Machine-learning estimates, not calculations

Task: estimate the ML-predicted r2SCAN result for Ag(Si) diffusing via V(Si) in fluorite-type NiSi2.
Answer: migration enthalpy 2.04 eV

Q: What does ML-predicted HSE06 give for the Y_Si substitutional defect immediately neighbouring an empty O lattice site in sinoite (Si2N2O)?
A: The complex binding energy, Y_Si(-1) + v_O(-1) → Y_Si–v_O(-2) is 0.54 eV.

Task: estimate the surrogate r2SCAN result for the +3 state of Cr interstitial in SiO2 (α-quartz).
Answer: rate-limiting migration barrier 0.52 eV

Task: estimate the ML-predicted HSE06 result for magnesium substituting for yttrium next to a vacant yttrium site in cubic Y2O3 [Ia-3] (remark: shallow levels aren't counted).
Answer: 0/-1 level below the conduction band minimum 4.05 eV

Task: estimate the ML-predicted HSE06 result for Cl on Ge's site next to Zn on Ge's site in diamond-cubic Ge.
Answer: binding energy of the pair in charge state 0 1.92 eV

Q: What does ML-predicted HSE06 give for the 1NN complex of the C_Zr substitutional defect with the F_O substitutional defect in HfZrO4 [Pc] (an ordered alloy)?
A: The energy released by the reaction C_Zr(+1) + F_O(+1) → C_Zr–F_O(+2) is 0.63 eV.

Task: estimate the estimated HSE06 result for the nearest-neighbour configuration of Al on the Ga sublattice and La at a site normally held by Zn in InGaZnO4 [P2/m] (an ordered alloy).
Answer: binding energy for all-neutral constituents 0.07 eV

Q: What does estimated HSE06 give for substitutional Nb on the Ti site as a nearest neighbour of Be occupying one Ti site in anatase TiO2?
A: The energy lowering upon pairing, Be_Ti(0) + Nb_Ti(+1) → Be_Ti–Nb_Ti(+1) is 0.22 eV.

Q: What does estimated HSE06 give for the 1NN complex of one Li atom in an interstitial position with Na on the Sn sublattice in litharge-type SnO?
A: The equilibrium binding energy at the valence band's top is 0.4 eV.

Q: What does surrogate HSE06 give for Ca substituting for Ga next to Cl replacing a N atom in wurtzite GaN?
A: The binding energy when E_F lies at the conduction band's bottom is 1 eV.

Task: estimate the ML-predicted HSE06 result for P at a La site beside substitutional Ca on the Al sublattice in rhombohedral perovskite LaAlO3.
Answer: binding energy (Fermi level at mid-gap) 1 eV

Task: estimate the estimated HSE06 result for a complex of Ba on the Zn site and interstitial Cl in cubic ZnS (remark: shallow levels aren't counted).
Answer: ε(+1/-1) above the valence band maximum 1.1 eV

Task: estimate the surrogate HSE06 result for substitutional Hf on the Ga site as a nearest neighbour of a single Be atom replacing Ga in zinc-blende GaAs [F-43m].
Answer: binding energy (positive if they attract) (between neutral defects) 1.67 eV

Task: estimate the ML-predicted HSE06 result for the first-neighbour pair formed by a single Cd atom replacing Hf and an interstitial H atom in polar orthorhombic HfO2.
Answer: neutral-state association energy 5.06 eV

Task: estimate the ML-HSE06 result for a nearest-neighbor pair of interstitial potassium and interstitial hydrogen in theta-Al2O3.
Answer: binding energy when E_F lies at mid-gap -0.35 eV

Q: What does ML-r2SCAN give for mobile interstitial Ta with charge +4 in zinc-blende AlAs?
A: The energy barrier for diffusion (excluding formation) is 2.06 eV.